Surrogate-model predictions

diamond-cubic Si (space group #227), W diffusing interstitially, charge state 0; ML-predicted r2SCAN; migration barrier: 2.12 eV
InGaZnO4 (space group P2/m), Lu on Zn's site next to interstitial O, an ordered alloy; estimated HSE06; binding energy Eb (positive means attraction) for Lu_Zn (q = +1) + O_i (q = 0) → (Lu_Zn–O_i) (q = +1): 0.28 eV
rock-salt MgO, Mg vacancy defect next to a Mg vacancy defect; ML-estimated HSE06; binding energy Eb (positive means attraction) for v_Mg (q = 0) + v_Mg (q = +1) → (v_Mg–v_Mg) (q = +1): 1.45 eV
zinc-blende ZnSe (space group F-43m), C on Zn's site next to a vacancy of Se; ML-predicted HSE06 (remark: shallow levels aren't counted); E(0/2-) - E_VBM: 2.19 eV
c-BN, Ta substitutional on B next to a B vacancy defect; estimated HSE06; binding energy Eb (positive means attraction) for Ta_B (q = +1) + v_B (q = -2) → (Ta_B–v_B) (q = -1): 4.9 eV
alpha-SnO, Na substitutional on Sn next to a Mn interstitial; ML-estimated HSE06 (remark: shallow levels aren't counted); E(2+/1+) - E_VBM: 0.49 eV
bixbyite In2O3 (space group Ia-3), C on O's site next to Se on O's site; ML-HSE06 (remark: shallow levels aren't counted); E(6+/4+) - E_VBM: 1.28 eV
monoclinic HfO2 (space group P21/c), Mo on Hf's site next to interstitial Cu; estimated HSE06; binding energy Eb (positive means attraction) for Fermi energy at the conduction band edge: 0.41 eV
zinc-blende GaAs (space group #216), Sc substitutional on Ga next to a Li interstitial; ML-predicted HSE06; binding energy Eb (positive means attraction) for Sc_Ga (q = 0) + Li_i (q = +1) → (Sc_Ga–Li_i) (q = +1): 0.07 eV
tetragonal GeO2, Sc substitutional on Ge next to a Sc substitutional on Ge; ML-HSE06; binding energy Eb (positive means attraction) for neutral pair from neutral constituents: 0.76 eV
bcc W (space group #229), W-vacancy-assisted migration of W-site B; ML-estimated r2SCAN; migration barrier: 1.83 eV
cubic diamond (C), substitutional Be next to substitutional H; ML-HSE06; binding energy Eb (positive means attraction) for Be_C (q = +1) + H_C (q = -1) + h⁺ → (Be_C–H_C) (q = +1): 4.31 eV
4H-SiC (space group #186), Ga substitutional on Si next to a Ni interstitial; ML-estimated HSE06; binding energy Eb (positive means attraction) for Ga_Si (q = -1) + Ni_i (q = +1) → (Ga_Si–Ni_i) (q = 0): 0.84 eV
monoclinic ZrHfO4 (space group #7), P substitutional on O next to a Si substitutional on Hf, ordered arrangement of the alloy atoms; ML-predicted HSE06; binding energy Eb (positive means attraction) for neutral pair from neutral constituents: 1.65 eV
c-BAs, I substitutional on As next to a N interstitial; ML-predicted HSE06; binding energy Eb (positive means attraction) for Fermi energy at the valence band edge: 0.63 eV
molybdenite (MoS2) (space group #194), Fe substitutional on Mo next to a Zr substitutional on Mo; estimated HSE06 (remark: shallow levels aren't counted); E(1-/2-) - E_VBM: 0.27 eV
corundum Al2O3 (space group #167), Bi diffusing interstitially, charge state +3; surrogate HSE06; migration barrier: 3.02 eV
orthorhombic Si2N2O (space group #36), Mo diffusing interstitially, charge state 0; ML-estimated HSE06; migration barrier: 0.65 eV
GaN (space group P63mc), Mn migration by the interstitial mechanism, wurtzite, charge +4; ML-estimated r2SCAN; migration barrier: 1.74 eV
fluorite-type NiSi2 (space group #225), Ni-vacancy-assisted migration of Ni-site Fe; surrogate r2SCAN; migration barrier: 3.88 eV
zinc-blende GaSb (space group #216), F substitutional on Sb next to a Te substitutional on Sb; estimated HSE06 (remark: shallow levels aren't counted); E(1+/1-) - E_VBM: 0.47 eV
wurtzite AlN (space group P63mc), Zn on Al's site next to interstitial Li; surrogate HSE06; binding energy Eb (positive means attraction) for Zn_Al (q = 0) + Li_i (q = +1) → (Zn_Al–Li_i) (q = +1): 0.3 eV
zinc-blende InP (space group F-43m), La on In's site next to Sr on In's site; surrogate HSE06 (remark: shallow levels aren't counted); E(1+/1-) - E_VBM: 0.12 eV
diamond-cubic Ge (space group #227), Co diffusing interstitially, charge state 0; surrogate r2SCAN; migration barrier: 0.15 eV